Approximate values from a learned model for known or invented materials

Within ML-r2SCAN, cubic Y2Hf2Nb2Si5Os3Ru4 (space group Fm-3m) is found to have a plasma frequency of 1.89 eV.
La6Yb6Gd3I4Br2 (space group P-4) was studied in ML-r2SCAN+rVV10, where its plasma frequency equals 1.21 eV.
Within ML-r2SCAN, Al2Zn6Sn3 (space group P-62m) is found to have a plasma frequency of 5.54 eV.
orthorhombic CaPd2Ag3 (space group I222) was studied in ML-r2SCAN, where its plasma frequency equals 4.90 eV.
Within ML-r2SCAN, Ti3NbSi2Ru4 (space group P4/mmm) is found to have a plasma frequency of 3.12 eV.
Within ML-r2SCAN, orthorhombic Co6Zn5Ga (space group Cmmm) is found to have a plasma frequency of 3.88 eV.
Within ML-r2SCAN, monoclinic Y6Cu2C (space group P21/c) is found to have a plasma frequency of 1.49 eV.
Cr3TaGe2 (space group P4/mmm) was studied in ML-r2SCAN, where its plasma frequency equals 2.87 eV.
Within ML-r2SCAN, orthorhombic ZrPSe (space group Immm) is found to have a plasma frequency of 1.29 eV.
Within ML-r2SCAN, cubic CoMnZnGe (space group F-43m) is found to have a plasma frequency of 4.73 eV.
Within ML-r2SCAN, Ta4MoS8 (space group P63/mmc) is found to have a plasma frequency of 1.36 eV.
Within ML-r2SCAN, orthorhombic Y5HfAlCu2Au7 (space group Amm2) is found to have a plasma frequency of 3.30 eV.
monoclinic WPd2Pt3 (space group P2/m) was studied in ML-r2SCAN, where its plasma frequency equals 5.06 eV.
Within ML-r2SCAN, monoclinic YPt3Cu2 (space group C2/m) is found to have a plasma frequency of 3.57 eV.
tetragonal Sr6Mg3V2Ga7Ir6 (space group P4/mmm) was studied in ML-r2SCAN, where its plasma frequency equals 2.29 eV.
Within ML-r2SCAN, from the Fermi surface, trigonal BaYPd2P2 (space group P-3m1) is found to have a mean plasma frequency of 3.78 eV.
hexagonal Pd2AuAl3 (space group P63/mmc) was studied in ML-r2SCAN, where its plasma frequency equals 6.43 eV.
tetragonal DyCo2B2 (space group I4/mmm) was studied in ML-r2SCAN, where its plasma frequency equals 4.47 eV.
Within ML-r2SCAN, Y2MgPt2 (space group P4/mbm) is found to have a plasma frequency of 4.07 eV.
monoclinic CaGa5Si3 (space group Pm) was studied in ML-r2SCAN, where its plasma frequency equals 3.82 eV.
orthorhombic Sr15Ca2Mg5Ni3 (space group Pnnm) was studied in ML-r2SCAN, where its plasma frequency equals 1.70 eV.
Within ML-r2SCAN+rVV10, monoclinic Gd4As3S (space group P2/c) is found to have a plasma frequency of 3.38 eV.
Within ML-r2SCAN, tetragonal La6Al6CoNi3Ru2 (space group P4/mmm) is found to have a plasma frequency of 2.74 eV.
Within ML-r2SCAN, rhombohedral Ba3Mn7B2 (space group R-3m) is found to have a plasma frequency of 1.59 eV.
triclinic La9Zn2Sn12GeRh14 (space group P1) was studied in ML-r2SCAN, where its plasma frequency equals 2.19 eV.
MgRhAgIn (space group F-43m) was studied in ML-r2SCAN, where its plasma frequency equals 6.94 eV.
Within ML-r2SCAN, monoclinic Sr3In2Ge4 (space group C2/m) is found to have a plasma frequency of 1.43 eV.
Within ML-r2SCAN, rhombohedral Ca3Zr15NbZn11 (space group R3m) is found to have a plasma frequency of 1.68 eV.
tetragonal Ac4YS5 (space group I4/m) was studied in ML-r2SCAN, where its plasma frequency equals 4.73 eV.
Within ML-r2SCAN, tetragonal Ba4Pd (space group I4/m) is found to have a plasma frequency of 1.96 eV.
Within ML-r2SCAN, monoclinic Mg8CrCu2NiW (space group Pm) is found to have a plasma frequency of 3.07 eV.
tetragonal ZrMnGa2 (space group P4/mmm) was studied in ML-r2SCAN, where its plasma frequency equals 4.18 eV.